Estimates for ideal, clean interfaces

ML-predicted r2SCAN+rVV10 gives orthorhombic SrNbO3(010) on orthorhombic ZrSi(010) a W_sep of 1.8 J/m².
ML-predicted r2SCAN+rVV10 predicts that monoclinic Ag2SiS3(001) on orthorhombic Ca2Si(100) has a W_sep of 1.7 J/m².
ML-predicted r2SCAN+rVV10 gives Pm-3m RuAl(110) on P4/nmm BaHI(001) (remark: this method failed a lab check: work of separation) a W_sep of 0.6 J/m².
ML-predicted r2SCAN+rVV10 gives Cu(001)/antifluorite-type Li2O(111) (remark: this method failed a lab check: a work of adhesion's change between two substrates) a W_sep of 0.7 J/m².